Estimates for ideal, clean interfaces

With estimated r²SCAN+rVV10, we obtain for the InBr (010) (Cmcm)/ZnIn2Te4 (100) (I-4) interface an interfacial work of separation of 0.29 J m-2.
Calculations on a Pt (111) coating on CdF2 (110) with estimated r²SCAN+rVV10 (remark: this method failed a lab check: a work of adhesion's change between two substrates) yield an interfacial work of separation of 0.99 J m-2.
Calculations on the Ti5Al2C3 (0001) (R-3m)/PtTe (0001) (R-3m) interface with estimated r²SCAN+rVV10 yield an interfacial work of separation of 2.74 J m-2.
With estimated r²SCAN+rVV10, we obtain for the Ti5Si3 (10-10) (P6_3/mcm)/Gd3NbO7 (010) (Cmcm) interface (remark: this method failed a lab check: work of separation) an interfacial work of separation of 1.61 J m-2.
With estimated r²SCAN+rVV10, we obtain for the Zr2Ni (211) (I4/mcm)/Pr2O2S (0001) (P-3m1) interface (remark: this method failed a lab check: work of separation) an interfacial work of separation of 1.85 J m-2.
With estimated r²SCAN+rVV10, we obtain for the Ba2In2O5 (100) (Ima2)/ZnGa2O4 (100) (Fd-3m) interface an interfacial work of separation of 3.51 J m-2.
Calculations on the Pr2O3 (0001) (P-3m1)/Bi4O7 (010) (P-1) interface with estimated r²SCAN+rVV10 yield an interfacial work of separation of 1.26 J m-2.
With estimated r²SCAN+rVV10, we obtain for P-3m1 CaZn2P2(10-11) on Fm-3m BaO(100) an interfacial work of separation of 1.01 J m-2.
With estimated r²SCAN+rVV10, we obtain for the Hf3Te2 (001) (I4/mmm)/As2Te3 (201) (C2/m) interface (remark: this method failed a lab check: work of separation) an interfacial work of separation of 0.26 J m-2.
Calculations on the TiSe2 (0001) (P-3m1)/LaBr3 (10-10) (P6_3/m) interface with estimated r²SCAN+rVV10 (remark: this method failed a lab check: work of separation) yield an interfacial work of separation of 0.2 J m-2.
Calculations on Pnma Ni2Ge(100) on P4/nmm WO3(001) with estimated r²SCAN+rVV10 (remark: this method failed a lab check: work of separation) yield an interfacial work of separation of 0.85 J m-2.
With estimated r²SCAN+rVV10, we obtain for the TiB (001) (Pnma)/RuSb2 (110) (Pnnm) interface (remark: this method failed a lab check: work of separation) an interfacial work of separation of 2.35 J m-2.